Surrogate-model predictions (not simulated directly).

Calculations on melt-quenched amorphous Ga5Ge31Si23Se41 (at.%) with an ML model of a learned potential yield a mass density of 4.11 g/cc.

With ML-r²SCAN+rVV10, we obtain for a film of cubic V3Ge(100) on monoclinic CaGa4O7(100) (remark: this method failed a lab check) a work of separation W_sep of 3.10 J m⁻².

With ML-r²SCAN+rVV10, we obtain for Er(OH)Se (space group Pnma) a mh* of 0.74 m₀.

Calculations on the interface between Bi(0001) and ZnO(10−10) with ML-r²SCAN+rVV10 with HSE06 band edges yield a Schottky barrier to the conduction band of 0.30 eV.

Calculations on Sc31GeO32(O2)16 (space group Cm) with ML-r²SCAN yield a predicted band-gap energy of 0.32 eV.

With ML-HSE06 with spin–orbit coupling, we obtain for the In0.0625Ga0.9375As0.6875Sb0.3125/ZnSe1−xTex (x = 0.375) interface (substrate: InP(110)) (remark: this method failed a lab check) a valence band offset of In0.0625Ga0.9375As0.6875Sb0.3125 with respect to ZnSe0.625Te0.375 of 0.81 eV.

With ML-r²SCAN, we obtain for the Ir host with Zr solute at T = 550 K a ΔG_seg at grain boundaries of -0.78 eV.

With ML-r²SCAN+rVV10 with HSE06 band edges, we obtain for an oxygen vacancy (V_O) in Cd5Se4O (space group P3m1) (under the most favorable growth conditions for the defect) (remark: further charges may be stable) an E_form (EF at midgap) of 0.06 eV.

With ML-r²SCAN, we obtain for Hf11Ti20Se3N32 (space group Cm) a predicted band-gap energy of 0.00 eV.

Calculations on indium dissolved at low concentration in germanium (space group P6_3/mmc) with ML-r²SCAN+rVV10 yield a solution enthalpy referenced to the pure solute element of 0.86 eV.

Calculations on the (0 1 0) face of ZrGa4Si2 (space group Pnnm) with ML-r²SCAN yield an E_surf of 0.87 J m⁻².

With an ML model of a dielectric-dependent hybrid with spin–orbit coupling, we obtain for Sr0.5Pb0.5ZrO3/KNbO3 on BiScO3(001) (remark: this method failed a lab check) a conduction band offset of KNbO3 with respect to Sr0.5Pb0.5ZrO3 of -2.15 eV.